# Estimates from a network trained on simulations

compound	space group	method	ε(0)
Mg2Zn3TeS4	P1	ML-r2SCANh	7.7